Surrogate-model predictions

- HfO2 (Pca21), nearest-neighbor pair of a selenium atom occupying an oxygen site and a Ca_Hf substitution: estimated HSE06 (remark: shallow levels aren't counted) transition level for +6/+4 relative to the VBM 0.49 eV